Learned estimates of DFT results for real and hypothetical materials (not first-principles results).

| crystal | symmetry | system | theory | remark | result |
|---|---|---|---|---|---|
| Cu2Au2Sn(210) surface | P4/mbm | - | ML-DFT-r2SCAN | - | surface formation energy 0.81 J/m² |
| Mn2In2Si2Sb2P | P21 | - | ML-r2SCAN+rVV10 | - | G 32.3 GPa |
| Cs2NpNb3O12 | Cc | - | ML-DFT-r2SCAN | without LO-TO splitting | highest-frequency Γ mode without LO–TO splitting 937 1/cm |
| HfIr on an amorphous HfO2 substrate, with 7 interfacial O atoms per nm² | - | - | ML-DFT-r2SCAN | a learned potential made the glass; this method failed a lab check | effective metal work function 4.10 eV |
| ordered MgTe0.5S0.5 | I-42d | F-on-S substitution | ML-r2SCAN+rVV10 with HSE06 band edges | further charges may be stable | (0/+1) donor level above the valence band 2.51 eV |
| KBaAu3 | Cmcm | - | ML-DFT-PBEsol | - | G 14.8 GPa |
| melt-quenched amorphous titanium tungsten oxide (Ti0.57W0.43O2.43) | - | - | ML-DFT-r2SCAN | a learned potential made the glass | static dielectric constant ε0 18.3 |
| monazite-type SrSeO4 | - | - | ML-DFT-r2SCAN | - | effective mass of holes 8.1 mₑ |
| MoTe2 monolayer on an AuAl2(111) electrode | - | - | ML-r2SCAN+rVV10 with HSE06 band edges | this method failed a lab check | n-type SBH 0.54 eV |
| Mn2Ge2SeSO12 | P21 | - | ML-DFT-r2SCAN | - | effective mass of holes 8.0 mₑ |
| amorphous Sb38As14Se48 | - | - | an ML model of a learned potential | - | mass density 5.16 g/cc |
| Th2N2S | I-42m | - | ML-DFT-r2SCAN | - | predicted band gap 2.13 eV |
| Fm-3m TiC(100) on P42/mnm ZnSb2O6(101) | - | - | ML-r2SCAN+rVV10 with HSE06 band edges | this method failed a lab check | n-type SBH -0.06 eV |
| SrCd2Se3(001) surface | Cmcm | - | ML-DFT-r2SCAN | - | valence band maximum below the vacuum level 5.62 eV |
| RbInO2 | Pna21 | 300 K | ML-DFT-r2SCAN | - | lattice thermal conductivity without isotope scattering 1.36 W/mK |
| La2CuGaSe5 | Cmc21 | C on Se's site | ML-r2SCAN+rVV10 with HSE06 band edges | further charges may be stable | (-1/0) acceptor level above the valence band 0.88 eV |
| ThZr2GeO8 | C2 | (210) surface | ML-DFT-r2SCAN | - | valence band maximum below the vacuum level 6.88 eV |
| Ni2SiTe3 | P-3m1 | - | ML-r2SCAN+rVV10 | - | plasma frequency ωp 3.67 eV |
| melt-quenched amorphous (In0.96Al0.04)2O3 | - | - | ML-r2SCAN+rVV10 | a learned potential made the glass | elastic modulus 110 GPa |
| YTi2Co2Rh5 | F-43m | - | ML-DFT-r2SCAN | - | plasma frequency ωp 2.85 eV |
| NiPtZn3Sn2(10-10) surface | P63/mmc | - | ML-DFT-r2SCAN | - | surface formation energy 0.94 J/m² |
| BiWO2 | R-3m | - | ML-DFT-r2SCAN | - | formation energy -1.25 eV per atom |
| GaTe monolayer on a Ca2N electrode | - | - | ML-r2SCAN+rVV10 | - | unrelaxed interfacial cleavage energy 1.48 J/m² |
| Ba4MgSe5 | R-3m | - | ML-r2SCAN+rVV10 | - | me* 0.50 mₑ |